Surrogate-model predictions (not calculations):

## triclinic C11H20AuClN4O(131) surface (space group P-1, #2)
ML-r²SCAN results
IP: 5.63 eV